Machine-learning estimates, not calculations

[ML-predicted HSE06 hybrid DFT] hafnia (Pca2_1, No. 29), (La_Hf–In_Hf) defect complex: binding energy (Fermi level at the host's own trapped hole's level, energy cost of separating the pair) = 0.67 eV
[ML-predicted HSE06 hybrid DFT] 4H-silicon carbide (P6_3mc, No. 186), (Cl_C–Br_Si) defect complex: binding energy (EF at the CBM, energy cost of separating the pair) = 2.03 eV
[ML-HSE06 hybrid DFT] monoclinic ZrO2 (P21/c), Lu on Zr's site next to interstitial H: binding energy ((Lu_Zr–H_i)^2- formed from Lu_Zr^- + H_i^-, energy cost of separating the pair) = -0.1 eV
[estimated HSE06 hybrid DFT] 2H-molybdenum disulphide, (H_i–Be_Mo) defect complex: binding energy (neutral defects, energy cost of separating the pair) = 1.96 eV